Estimates, from a fitted model

Specification: ML-estimated refractive index of Li4V2CoS8 (lithium vanadium cobalt sulfide), 2.5
Specification: ML-estimated refractive index of Mg3Se2Cl2, 1.9
Specification: ML-estimated refractive index of RbLi2Br3O9, 1.6
Specification: ML-estimated refractive index of K0.99Ag0.01H2AsO4, 1.5